triclinic CaCoP2O7 (space group P-1), at 300 K
functional: ML-r2SCAN
isotopically pure lattice thermal conductivity: 2.1 W/(m K)

amorphous As37Si59S4
functional: ML-r2SCAN+rVV10
remark: a learned potential made the glass
formation energy: 0.0 eV/atom

rhombohedral TlMg6Zn7Te7Se7 (space group R3), F_Se, in the growth that favours it most
functional: ML-r2SCAN with HSE06 band edges
remark: further charges may be stable
formation energy with Fermi level in mid gap: 1.6 eV

orthorhombic Cu2GeSeS2(101) slab (space group Imm2)
functional: ML-r2SCAN+rVV10
surface energy: 0.6 J/m2

monoclinic Sb2BiS6 (space group P2_1/c)
functional: ML-r2SCAN+rVV10
bulk modulus: 25 GPa

Cr3VO6 (space group R32), (01-12) surface
functional: ML-r2SCAN
surface energy: 1.6 J/m2

trigonal Sc3Si3Ag3PRu (space group P3m1)
functional: ML-r2SCAN+rVV10
formation energy: -0.6 eV/atom

monoclinic Cr9Ge2O15(CH3)2(InO3) (space group Cc)
functional: ML-r2SCAN+U+rVV10
formation energy: -1.6 eV/atom